Approximate values: calculated results with some random noise added.

Density functional theory with approximate r²SCAN+rVV10 with HSE06 band edges puts the conduction band offset (PdSe2 relative to MoTeS) for a bilayer with PdSe2 on top of MoTeS at about 0.7 eV.
We consider a bilayer with HfSe2 on top of PtTeSe, for which the approximate r²SCAN+rVV10 with HSE06 band edges conduction band offset (HfSe2 relative to PtTeSe) is about -0.22 eV.
Estimated conduction band offset (GaSe relative to Sb2Te2Se) for GaSe on Sb2Te2Se (approximate r²SCAN+rVV10 with HSE06 band edges): 1.2 eV.
With approximate r²SCAN+rVV10 with HSE06 band edges, the conduction band offset (WTeS relative to HfSeS) for a bilayer with WTeS on top of HfSeS is 0.36 eV.
For InSe on HfS2, approximate r²SCAN+rVV10 with HSE06 band edges gives the conduction band offset (InSe relative to HfS2) as 0.54 eV.
